Predictions of a model fitted to DFT for real and hypothetical materials (not simulated directly)

Compound; Symmetry; Theory; Electron effective mass mn* (density of states) [m_0]
P22H28N2O4; P-1; ML-r2SCAN+rVV10; 3.5